# Predictions of a model fitted to DFT for real and hypothetical materials (not first-principles results)

[ML-r2SCAN] monoclinic WNi3Ir in P2_1/m: real relative permittivity (n² − k²) at 633 nm = 2
[ML-r2SCAN] tetragonal Al4Zn4Fe7RuRh16 in I4mm: real relative permittivity (n² − k²) at 633 nm = 6
[ML-r2SCAN] W5Mo in Cmmm: real relative permittivity (n² − k²) at 633 nm = 4
[ML-r2SCAN] HfSiCO in R3m: real relative permittivity (n² − k²) at 633 nm = 5